Estimated by a model fitted to DFT

When a Be-for-Sc substitution neighboring a Br-for-O substitution in cubic scandium oxide in Ia-3 is calculated with estimated HSE06, the binding energy Eb for neutral defects (isolated defects minus complex) is 5.92 eV. We ran ML-predicted HSE06 on a P-for-Y substitution neighboring a H interstitial in bixbyite yttrium oxide and found that its binding energy Eb for P_Y[2+] + H_i[−] → (P_Y-H_i)[+] (isolated defects minus complex) is 2.01 eV. We ran ML-HSE06 on a F-for-O substitution neighboring a Zr-for-Ti substitution in rutile titanium dioxide and found that its binding energy Eb for F_O[0] + Zr_Ti[0] → (F_O-Zr_Ti)[0] (isolated defects minus complex) is -0.08 eV. We ran estimated HSE06 on interstitial H next to interstitial K in 2H-WSe2 in P63/mmc and found that its binding energy Eb for Fermi level at the conduction band minimum (isolated defects minus complex) is 0.21 eV.